A machine-learned model estimated all of the following values to approximate the stated functional; they are not calculations or measurements. Some random noise has been added.

As for the a-Zr0.8Sc0.2O1.9/Ge(001) heterointerface hosting the sulfur interstitial (remark: an idealized interface; a learned potential made the glass), the segregation energy (best interface site versus semiconductor bulk, negative values favour pile-up) with ML-predicted r2SCAN meta-GGA comes out at -2.4 eV.
Evaluating the binding energy (positive if they attract) (between neutral defects) for a pair made of a missing Si atom and Pt incorporated on the Si sublattice in zinc blende SiGe (F-43m, ordered mixed crystal) with ML-predicted HSE06 hybrid DFT gives about 2.35 eV.
Going by ML-predicted r2SCAN meta-GGA, the interfacial segregation energy (energy at the preferred interface site, taking the semiconductor interior as zero) for the manganese interstitial located at the Si(110)/ErSb (rock salt) boundary (remark: an idealized interface) should be -1.4 eV.
If ML-predicted r2SCAN+rVV10 is used for Sb(0001) in contact with Re-terminated rhenium diboride-structured ReB2(0001) across an interface containing fluorine at 1.14 monolayer coverage (remark: this method has passed no lab check, and failed one on pairs that react), the resulting relaxed work of adhesion is 1.0 J/m².
Here the attachment energy (one extra neutral interstitial joining a neutral cluster, positive if bound) for the defect in Si made by adding the O_i defect to a single BeV defect is given by ML-predicted HSE06 hybrid DFT as 2.8 eV.
If you need the relaxed separation work (lower of the values for leaving the impurity on the film or on the substrate) for Pd(111) in contact with B-type pentoxide-structured Nb2O5(111) across an interface containing a sheet density of 8.9e14 boron atoms per cm² (remark: not checked against measurements), ML-predicted r2SCAN meta-GGA gives 1.4 J/m².
For antimony substituting for Si in the interfacial region of Ru/Si(111) (remark: an idealized interface), the ML-predicted r2SCAN meta-GGA segregation energy per atom (most stable interface position minus a position inside the semiconductor) is -0.6 eV.
